Estimates for ideal, clean interfaces

Q: What does estimated r²SCAN+rVV10 give for tetragonal Ni2B(101) covered by orthorhombic ZrTe5(010)?
A: The work of separation W_sep is 1.14 J/m^2.

Q: What does estimated r²SCAN+rVV10 give for face-centered cubic Au(111) covered by α-Co2Si(001)?
A: The work of separation W_sep is 2.88 J/m^2.

Q: What does estimated r²SCAN+rVV10 give for tetragonal TiAl3(112) covered by hexagonal Dy(0001)?
A: The work of separation W_sep is 2.6 J/m^2.

Q: What does estimated r²SCAN+rVV10 give for P63/mmc Mg(10-11) on I4/m Nb5Te4(110)?
A: The work of separation W_sep is 0.93 J/m^2.

Q: What does estimated r²SCAN+rVV10 give for face-centered cubic Pt(111) covered by tetragonal TiAl(001)?
A: The work of separation W_sep is 6.29 J/m^2.

Task: estimate the estimated r²SCAN+rVV10 result for tetragonal HfSiS(001) covered by orthorhombic Fe3Al2Si4(001).
Answer: work of separation W_sep 1.42 J/m^2

Q: What does estimated r²SCAN+rVV10 give for cubic RbBr(100) covered by NaCl-type LiI(100)?
A: The work of separation W_sep is 0.2 J/m^2.

Task: estimate the estimated r²SCAN+rVV10 result for bct In(001) covered by tetragonal TaMoN(001).
Answer: work of separation W_sep 1.18 J/m^2

Task: estimate the estimated r²SCAN+rVV10 result for SiC(100) [F-43m] covered by C11b TaNi2(001) (remark: this method failed a lab check: work of separation).
Answer: work of separation W_sep 6.72 J/m^2

Q: What does estimated r²SCAN+rVV10 give for rhombohedral NaN3(01-12) covered by tetragonal Y2BiO2(101) (remark: this method failed a lab check: work of separation)?
A: The work of separation W_sep is 0.61 J/m^2.

Q: What does estimated r²SCAN+rVV10 give for hexagonal BeO(10-10) covered by tetragonal Ba2PbO4(001)?
A: The work of separation W_sep is 1.41 J/m^2.

Q: What does estimated r²SCAN+rVV10 give for wolframite-type InNbO4(110) covered by rhombohedral BiAlO3(11-20)?
A: The work of separation W_sep is 1.99 J/m^2.

Task: estimate the estimated r²SCAN+rVV10 result for Pnma YF3(010) on I4/mmm Ba2ZnN2(001).
Answer: work of separation W_sep 0.51 J/m^2

Task: estimate the estimated r²SCAN+rVV10 result for TiSi2(010) [Cmcm] covered by cubic Fe(111).
Answer: work of separation W_sep 4.66 J/m^2

Q: What does estimated r²SCAN+rVV10 give for I4/mcm W5Si3(100) on I4/mmm Pt2Si(101)?
A: The work of separation W_sep is 3.02 J/m^2.

Task: estimate the estimated r²SCAN+rVV10 result for tetragonal Mo5Si3(100) covered by tetragonal FeNi(001).
Answer: work of separation W_sep 5.08 J/m^2